Machine-learning estimates, not calculations

{"formula": "Ta₃B₂ (110) with a NbRu (101) overlayer", "xc": "ML-r2SCAN+rVV10", "work of separation [J m-2]": 6}
{"formula": "In (001) with a Nb₄O₅ (100) overlayer", "xc": "ML-r2SCAN+rVV10", "work of separation [J m-2]": 2}
{"formula": "Pnma TiSi(210) on Fm-3m InTe(100)", "xc": "ML-r2SCAN+rVV10", "work of separation [J m-2]": 1}
{"formula": "VRh₃ (100) with a Mg (101̄0) overlayer", "xc": "ML-r2SCAN+rVV10", "work of separation [J m-2]": 3.4}